Within ML-DD-RSH-CAM, Zr on Bi's site in Bi2S3 (C2/m) (remark: further charges may be stable) is found to have a transition level ε(+/0) measured from the VBM of 1.40 eV. Bi on the Zn site (Bi_Zn) in Bi1 O5 V1 Zn1 (P2_1/c) was studied in ML-DFT-HSE06 (remark: further charges may be stable), where its transition level ε(+/0) measured from the VBM equals 3.23 eV. H vacancy in C7H14N2O4 (P-1) was studied in ML-DD-RSH-CAM (remark: further charges may be stable), where its transition level ε(+/0) measured from the VBM equals 2.42 eV. Within ML-r²SCAN with HSE06 band edges, the Ga vacancy (VGa) in ordered CdIn0.5Ga0.5GeN3 (I-42d) (remark: further charges may be stable) is found to have a transition level ε(+/0) measured from the VBM of 1.56 eV. A substitutional Cl impurity at the O site (ClO) in O5 P2 (Fdd2) was studied in ML-r²SCAN with HSE06 band edges (remark: further charges may be stable), where its transition level ε(+/0) measured from the VBM equals 4.63 eV. Within ML-r²SCAN with HSE06 band edges, interstitial Ca (Ca_i) in Ca1 Ge1 Mg1 (Pnma) (remark: further charges may be stable) is found to have a transition level ε(+/0) measured from the VBM of 0.27 eV. Within ML-DFT-HSE06, a substitutional Al impurity at the O site (AlO) in O5 Pd1 Se2 (C2/c) (remark: further charges may be stable) is found to have a transition level ε(+/0) measured from the VBM of 1.40 eV. A substitutional N impurity at the O site (NO) in Ga2 Mg1 O4 (P4_122) was studied in ML-DFT-HSE06 (remark: further charges may be stable), where its transition level ε(+/0) measured from the VBM equals 1.27 eV.